LiZnGaS3 (space group P-1), temperature: 300; ML-DFT-r2SCAN; r2SCAN-BTE orientationally averaged lattice thermal conductivity at room temperature in the isotopically pure limit 11 W m⁻¹ K⁻¹